{"compound": "InAgTlLiS4", "space_group": "No. 82", "system": "v_Ag[0], Ag-rich", "method": "ML-r²SCAN+rVV10", "formation energy E_f [eV]": 1.4}
{"compound": "HfCa2SiN4", "space_group": "No. 31", "system": "v_N[0], N-rich", "method": "ML-DFT-r2SCAN", "formation energy E_f [eV]": 3.8}
{"compound": "Au3V2N", "space_group": "No. 164", "system": "Va_N[0], N-rich", "method": "ML-DFT-r2SCAN", "formation energy E_f [eV]": 2.9}
{"compound": "Mn7VO12As", "space_group": "No. 74", "system": "Va_O[0], O-rich", "method": "ML-r²SCAN+U", "formation energy E_f [eV]": 3.3}
{"compound": "Sc6HfCr2C6", "space_group": "P-31m", "system": "neutral C vacancy, C-rich", "method": "ML-r²SCAN+rVV10", "formation energy E_f [eV]": 1.5}
{"compound": "ScFeO2", "space_group": "No. 166", "system": "v_O[0], O-rich", "method": "ML-DFT-r2SCAN", "formation energy E_f [eV]": 5.5}
{"compound": "CuGaSc2", "space_group": "No. 225", "system": "v_Cu[0], Cu-rich", "method": "ML-DFT-r2SCAN", "formation energy E_f [eV]": 0.8}
{"compound": "Mn4Si3", "space_group": "No. 148", "system": "v_Mn[0], Mn-rich", "method": "ML-DFT-r2SCAN", "formation energy E_f [eV]": 1.4}